Estimated by a model fitted to DFT

estimated r2SCAN+rVV10 predicts that cubic PtSn2(110)/orthorhombic NbB(001) has an ideal work of separation (W_sep) of 2.63 J m-2.
estimated r2SCAN+rVV10 gives cubic Mo3Ge(110)/orthorhombic CaAg(001) an ideal work of separation (W_sep) of 2.34 J m-2.
estimated r2SCAN+rVV10 predicts that C15 LuIr2(100)/tetragonal TaAs(103) has an ideal work of separation (W_sep) of 2.97 J m-2.
estimated r2SCAN+rVV10 predicts that hexagonal ScAl3C3(0001)/cubic CeO2(111) has an ideal work of separation (W_sep) of 1.98 J m-2.
estimated r2SCAN+rVV10 predicts that La(111) on Mo-ended SrMoO3(001) (cubic perovskite structure) (remark: this method has passed no lab check, and failed one on pairs that react) has a separation work of 2.63 J m-2.
estimated r2SCAN+rVV10 gives trigonal ZrTe2(0001)/zircon-type CaCrO4(101) (remark: this method failed a lab check: work of separation) an ideal work of separation (W_sep) of 0.29 J m-2.
estimated r2SCAN+rVV10 gives B2 HoMg(110)/hexagonal Ta3AlC2(0001) an ideal work of separation (W_sep) of 3.27 J m-2.
estimated r2SCAN+rVV10 gives hexagonal CuScO2(11-20)/cubic BaO(100) an ideal work of separation (W_sep) of 1.5 J m-2.
estimated r2SCAN+rVV10 gives trigonal Sm2O2S(01-11)/orthorhombic SrCaSi(101) an ideal work of separation (W_sep) of 1.07 J m-2.
estimated r2SCAN+rVV10 predicts that cubic NbO(110)/rhombohedral SrZrN2(10-14) (remark: this method failed a lab check: work of separation) has an ideal work of separation (W_sep) of 1.48 J m-2.
estimated r2SCAN+rVV10 predicts that CsCl-type NdCd(100)/cubic YZn(110) has an ideal work of separation (W_sep) of 1.96 J m-2.
estimated r2SCAN+rVV10 predicts that cubic YbHg(111)/paraelectric BaAl2O4(10-10) (remark: this method failed a lab check: work of separation) has an ideal work of separation (W_sep) of 1.96 J m-2.
estimated r2SCAN+rVV10 predicts that tetragonal YSi2(103)/orthorhombic CaAg(010) has an ideal work of separation (W_sep) of 1.41 J m-2.
estimated r2SCAN+rVV10 gives WC-type MoP(10-10)/tetragonal Ti5Se4(110) an ideal work of separation (W_sep) of 1.51 J m-2.
estimated r2SCAN+rVV10 gives I41/a BaWO4(101) on Pna21 BeSiN2(100) an ideal work of separation (W_sep) of 1.18 J m-2.
estimated r2SCAN+rVV10 gives orthorhombic Zr2Se(110)/B2 YAg(110) an ideal work of separation (W_sep) of 2.17 J m-2.